Approximate values: calculated results with some random noise added.

Within the approximate HSE06 + SOC approximation, the electron barrier from the first layer into the second for an In0.125Al0.4375Ga0.4375As/GaAs heterostructure, pseudomorphic on GaAs(001) takes the value -0.24 eV.
Method: approximate r2SCAN+rVV10 with HSE06 band edges; property: hole barrier from the lower sheet into the upper; structure: a GaS/WTeS van der Waals heterostructure (remark: this method failed a lab check: barrier for holes); value: 0.99 eV.
If you need the hole barrier from the lower sheet into the upper for a GaS/InSe van der Waals heterostructure (remark: this method failed a lab check: barrier for holes), approximate r2SCAN+rVV10 with HSE06 band edges gives 0.46 eV.
Here the segregation energy (from the interior of Ge) for Se in place of Ge or Si at the interface of Si0.5Ge0.5 on Ge(001) (1.55×10¹⁴ per cm²) (remark: the alloy is an ordered stand-in) is given by approximate DFT (r2SCAN) as about -0.2 eV.
For Be substituting for Ga complexed with N substituting for O in monoclinic Ga2O3 (remark: Be_Ga–N_O(+1) is lower with its parts further apart), the approximate hybrid DFT (HSE06) binding energy (positive if they attract) (Be_Ga(-1) + N_O(+2) → Be_Ga–N_O(+1)) is 1.27 eV.
What does approximate DFT (r2SCAN) give for the segregation energy (from the interior of Si) of the Si0.5Ge0.5/Si(110) heterojunction with Ga on an interfacial Ge or Si site (0.6×10¹⁴ per cm²) (remark: the alloy is an ordered stand-in)? -0.22 eV.
Approximate hybrid DFT (HSE06) | Ba substituting for Hf complexed with Ta substituting for Hf in monoclinic HfO2 (P2_1/c, no. 14) (remark: the host may rearrange around Ba_Hf–Ta_Hf(+2); a lower state of Ba_Hf–Ta_Hf(+2) may be missing; the host may rearrange around Ba_Hf–Ta_Hf(+1)) | transition level above valence band (+2/+1) | 0.2 eV
Within approximate DFT (r2SCAN), the top of the highest hop in which the guest moves for vacancy-assisted diffusion of substitutional N on O sites in α-quartz SiO2 (1- charge state) (remark: At the highest saddle the closed shell isn't the lowest electronic state) comes to 4.5 eV.
The entry for the Sb_Si impurity at film site 22 in wide sample 6 of the Si/a-Ti0.50Si0.50 interface (local coordination 5 Ti + 2 Si) records the approximate HSE06 + SOC segregation energy from the bulk as -0.38 eV.
The approximate DFT (r2SCAN) number for the free energy of segregation to grain boundaries of the C impurity in Au at T = 500 K is about -0.30 eV.
Estimated energy relative to the main interface site (as an interstitial, in the interior of Si) for interstitial Cl at the Si0.75Ge0.25/Si(001) interface (1.69×10¹⁴ per cm²) (remark: the alloy is an ordered stand-in) (approximate hybrid DFT (HSE06)): about 0.07 eV.
